Estimates for ideal, clean interfaces

Calculations on a film of ruthenium aluminide (110) on tantalum nitride (001) (rock salt structure) with estimated r2SCAN+rVV10 (remark: this method has passed no lab check, and failed one on pairs that react) yield an ideal work of separation (W_sep) of 3.61 J m-2.
With estimated r2SCAN+rVV10, we obtain for orthorhombic scandium monosilicide (111)/MAX-phase V2GaC(0001) a separation work of 3.73 J m-2.
Calculations on cubic V3Ge(110)/cubic osmium monosilicide (110) with estimated r2SCAN+rVV10 (remark: this method failed a lab check: work of separation) yield a separation work of 5.87 J m-2.
With estimated r2SCAN+rVV10, we obtain for a film of bismuth(0001) on calcium zirconate (001) (orthorhombic perovskite type) (remark: this method failed a lab check: a work of adhesion's change between two substrates) an ideal work of separation (W_sep) of 0.37 J m-2.
With estimated r2SCAN+rVV10, we obtain for P42/mnm V8N(110) on Fm-3m Co2MnSn(100) a separation work of 4.94 J m-2.
With estimated r2SCAN+rVV10, we obtain for Fd-3m Ge(110) on P21/m TiS3(001) a separation work of 0.53 J m-2.
With estimated r2SCAN+rVV10, we obtain for a film of lead(001) on VSi-terminated trivanadium silicide (001) (A15 type) (remark: this method has passed no lab check, and failed one on pairs that react) an ideal work of separation (W_sep) of 2.01 J m-2.
With estimated r2SCAN+rVV10, we obtain for cubic cobalt disilicide (111)/tetragonal Mn2Au(103) a separation work of 2.79 J m-2.